At the ML-RPBE level, the (0001) surface of RbZnBi (P-6m2) shows a work function Φ of 1.36 eV.

At the ML-r2SCAN level, a (001) slab of ordered K0.5Na0.5MoO3 (P4/mmm) shows a work function Φ of 2.60 eV.